Within ML-r2SCAN+rVV10, the LaScO3(010)–Ga(010) interface (remark: this method failed a lab check) is found to have a work of separation of 1.34 J/m².
Within ML-r2SCAN+rVV10, the Hf-terminated HfB2(0001)–Al(001) interface (remark: this method failed a lab check) is found to have a work of separation of 3.95 J/m².
Within ML-r2SCAN+rVV10, CuAu(101) on Ti-ended Ti5Si3(0001) (Mn5Si3 structure) (remark: this method failed a lab check) is found to have a work of separation of 3.16 J/m².
the LaAlO3(11−20)–Tl(0001) interface was studied in ML-r2SCAN+rVV10 (remark: this method failed a lab check), where its work of separation equals 0.54 J/m².
Within ML-r2SCAN+rVV10, Zn(0001) on SrHfO3(001) (orthorhombic perovskite structure) (remark: this method failed a lab check) is found to have a work of separation of 0.83 J/m².
Within ML-r2SCAN+rVV10, the Sr-terminated SrHfO3(101)–Ga(010) interface (remark: this method failed a lab check) is found to have a work of separation of 1.13 J/m².
Within ML-r2SCAN+rVV10, the corundum-structured In2O3(01−12)–Re(0001) interface (remark: this method failed a lab check) is found to have a work of separation of 2.34 J/m².
Within ML-r2SCAN+rVV10, the WO3(001)–TiAl(101) interface (remark: this method failed a lab check) is found to have a work of separation of 2.30 J/m².
Within ML-r2SCAN+rVV10, Ni(001) on Ca-ended CaTiO3(010) (orthorhombic perovskite structure) (remark: this method failed a lab check) is found to have a work of separation of 1.40 J/m².
the NiSi(210)–Rh(111) interface was studied in ML-r2SCAN+rVV10 (remark: this method failed a lab check), where its work of separation equals 4.30 J/m².
Within ML-r2SCAN+rVV10, the graphite-structured C(0001)–Pd(111) interface (remark: this method failed a lab check) is found to have a work of separation of 0.64 J/m².
Within ML-r2SCAN+rVV10, the LaOBr(001)–Ni(001) interface (remark: this method failed a lab check) is found to have a work of separation of 0.66 J/m².
Within ML-r2SCAN+rVV10, the YAlO3(100)–V(110) interface (remark: this method failed a lab check) is found to have a work of separation of 2.29 J/m².
Within ML-r2SCAN+rVV10, the B-terminated ScB2(0001)–Ni(111) interface (remark: this method failed a lab check) is found to have a work of separation of 5.45 J/m².
the IrSi(011)–Ga(010) interface was studied in ML-r2SCAN+rVV10 (remark: this method failed a lab check), where its work of separation equals 2.38 J/m².
the Ta2C(01−12)–Pt(001) interface was studied in ML-r2SCAN+rVV10 (remark: this method failed a lab check), where its work of separation equals 5.14 J/m².